| Formula | Functional | Remark | Static dielectric constant |
|---|---|---|---|
| a-B0.56Si0.25Zr0.19O1.57N0.1 | ML-r2SCAN | a learned potential made the glass | 6.17 |